formula, symmetry, system, functional, formation energy [eV]
melilite-type Na2ZnV2O7, -, "neutral vacancy on the O sublattice, O-rich chemical potentials", ML-r2SCAN meta-GGA, 4.32
Fe2CaSnTe4, "I-42m, #121", "neutral vacancy on the Te sublattice, Te-rich chemical potentials", ML-r2SCAN+rVV10, 2.21
P2Te3, "P2_1/c, #14", "neutral vacancy on the P sublattice, P-rich chemical potentials", ML-r2SCAN+rVV10, 0.83
ordered Ba2.5Ca0.5Ga2, "P4/m, #83", "neutral vacancy on the Ba sublattice, Ba-rich chemical potentials", ML-r2SCAN meta-GGA, 1.23
BeGa2S4, "I-4, #82", "neutral vacancy on the S sublattice, S-rich chemical potentials", ML-HSE06 hybrid DFT, 2.97
C14H20Br3IAs2, "C2/c, #15", "neutral vacancy on the H sublattice, H-rich chemical potentials", ML-r2SCAN+rVV10, 1.62
MnGaSn, "P6_3mc, #186", "neutral vacancy on the Ga sublattice, Ga-rich chemical potentials", ML-r2SCAN meta-GGA, 0.57
Ag2BeGeSe4, Pc, "neutral Se vacancy, Se-rich", ML-r2SCAN meta-GGA, 1.80
CaO (calcium oxide), "P222_1, #17", "neutral vacancy on the Ca sublattice, Ca-rich chemical potentials", ML-r2SCAN meta-GGA, 8.18
LaNi2B, "P6_222, #180", "neutral vacancy on the La sublattice, La-rich chemical potentials", ML-r2SCAN meta-GGA, 2.79
Y2AuPd, "Fm-3m, #225", "neutral vacancy on the Pd sublattice, Pd-rich chemical potentials", ML-r2SCAN meta-GGA, 1.97
ZrTa2Se6, "P-31m, #162", "neutral vacancy on the Se sublattice, Se-rich chemical potentials", ML-r2SCAN meta-GGA, 3.02